Estimates from a network trained on simulations

LaCuGa (space group P63/mmc, no. 194) by ML-r2SCAN => intraband plasma frequency 3.8 eV
FeB4Ir4Rh (space group Ibam, no. 72) by ML-r2SCAN => intraband plasma frequency 3.4 eV
Fe3Ir3Al2B (space group P-62m, no. 189) by ML-r2SCAN => intraband plasma frequency 3.4 eV
Ta6CoSn2 (space group P-62m, no. 189) by ML-r2SCAN => intraband plasma frequency 2.9 eV
LaPdP (space group P-4, no. 81) by ML-r2SCAN => intraband plasma frequency 0.7 eV
V3CSb (space group P4/mbm) by ML-r2SCAN => intraband plasma frequency 2.4 eV
In2Ag3Ge (space group Pmm2, no. 25) by ML-r2SCAN => intraband plasma frequency 6.7 eV
PtAuHg2 (space group I4/mmm, no. 139) by ML-r2SCAN => intraband plasma frequency 7.0 eV
Gd2AsBr2 (space group P-3m1, no. 164) by ML-r2SCAN+U+rVV10 => intraband plasma frequency 2.5 eV
Ba5Ru2Ca (space group I4/mcm, no. 140) by ML-r2SCAN => intraband plasma frequency 1.7 eV
Mg2Zn12Ag5RuPt (space group Pm) by ML-r2SCAN => intraband plasma frequency 4.7 eV
Sc3Cu4Sn4 (space group Immm, no. 71) by ML-r2SCAN => intraband plasma frequency 3.0 eV
Y3MgPd12 (space group P4/mmm, no. 123) by ML-r2SCAN => intraband plasma frequency 4.0 eV
SrCaTi4Zn7 (space group C2, no. 5) by ML-r2SCAN, from the Fermi surface => average plasma frequency ωp 1.9 eV
Zr2GaCu2Te3S (space group Cmcm, no. 63) by ML-r2SCAN => intraband plasma frequency 2.4 eV
Y5CuTe4 (space group I4/mmm, no. 139) by ML-r2SCAN+rVV10 => intraband plasma frequency 2.6 eV